Throughout this document, values are a machine-learned model's estimates of what the named functional would produce, not calculations or measurements. Some random noise has been added.

Property: segregation energy (negative when the best interface site is more stable than a site inside the semiconductor); system: selenium on the Si sublattice placed at the LaSi2 (ThSi2 type)-on-SiGe(110) interface (remark: an idealized interface); ML-estimated r²SCAN value: about -3.9 eV.
Turning to a single tungsten interstitial added to the As3V cluster in diamond-cubic germanium, the ML-estimated HSE interstitial trapping energy (energy before capture minus energy after, neutral charge states throughout) amounts to 2.44 eV.
Checked the ML-estimated r²SCAN work of separation for the In(101)/ZrSi2(001) junction incorporating 0.82 ML of aluminum (remark: not checked against measurements) and got about 1.0 J m⁻².
With ML-estimated HSE, the binding energy (positive if they attract) (between neutral defects) for Zrᵢ–Nb(Si) in Si-I is 1.5 eV.
Method: ML-estimated HSE; property: binding energy E_b for neutral pair from neutral constituents (positive means attraction); structure: Mo_Ge–Ru_Ge in diamond-cubic Ge; value: about 0.76 eV.
Based on ML-estimated HSE, the pairing energy (positive = bound) for neutral defects for the Ag_La–Se_O center in rhombohedral LAO (R-3c) is estimated at 1.57 eV.
ML-estimated r²SCAN segregation energy (negative when the best interface site is more stable than a site inside the semiconductor) for one bismuth atom in place of a host Ge atom at the interface of Os on Ge(100) (remark: an idealized interface): -1.1 eV.
ML-estimated r²SCAN puts the relaxed separation work for the Os(0001)/Ta2C(01-12) stack with phosphorus at 14.4 atoms per nm² between the layers (remark: not checked against measurements) at about 3.1 J m⁻².
ML-estimated HSE predicts the binding energy of the complex for neutral pair from neutral constituents (isolated defects minus complex) for Ba on Si's site next to interstitial Na in HfSiO4 (I41/amd) to be 6.35 eV.
Entry for magnesium occupying one Ge site at the buried interface of Sb-covered Ge(100) (remark: an idealized interface): ML-estimated r²SCAN interfacial dopant segregation energy = about -1.86 eV.
Based on ML-estimated HSE, the binding energy (> 0 is attractive) for neutral defects for a defect pair of lanthanum-site antimony and a vacant oxygen site in A-La2O3 is estimated at 1.0 eV.
